Estimated by a model fitted to DFT

surrogate HSE06 run on 4H-SiC, Cl–Pd complex (Cl_C–Pd_C) finished: binding energy of the complex (energy released on pairing) for (Cl_C–Pd_C)× formed from Cl_C• + Pd_C′ = 1.66 eV